Estimates, from a fitted model

# ML-estimated melting point T_m [kelvins]; ML-estimated enthalpy of formation ΔH_f [eV/atom]; ML-estimated volume modulus [GPa]
CuTmGd3O7 is 2153 -3.30 143
TiLi3F7 is 803 -3.38 41.1
AuInCr is 1147 -0.10 85
Li2Zr is 835 0.05 33.9
Te0.2Se0.8 is 566 -0.01 17.2
Rb2LaF5 is 1198 -3.69 34.0
AgGeAsS (R3m) is 942 -0.19 59
Dy3In3Tl4O15 is 1778 -2.06 155